crystal  space group  functional  predicted energy band gap [eV]
Zr2SiN4  P21/c  ML-evGW0  3.06
Sr2CaCdCu2O6  P1  ML-HSE06 hybrid DFT  2.60
monoclinic Ba<sub>6</sub>Y<sub>2</sub>S<sub>3</sub>O<sub>15</sub>  C2/c  ML-HSE06 hybrid DFT  4.76
trigonal Zn<sub>2</sub>Ta<sub>2</sub>O<sub>6</sub>F  P-31m  ML-HSE06 hybrid DFT  0.43